Formula & Space group & Functional & Remark & Highest Γ-point phonon frequency [cm⁻¹] \\
\hline
Sr$_2$SnO$_2$Se$_2$ & C2/m & ML-r2SCAN meta-GGA & without LO-TO splitting & 583 \\
YbO(OH) & P2$_1$/m & ML-r2SCAN meta-GGA & without LO-TO splitting & 3747 \\
Rb$_4$Tl$_2$GeSe$_6$ & Cmm2 & ML-r²SCAN+rVV10 & without LO-TO splitting & 276 \\
AlAgAsS & R3 & ML-r2SCAN meta-GGA & without LO-TO splitting & 393 \\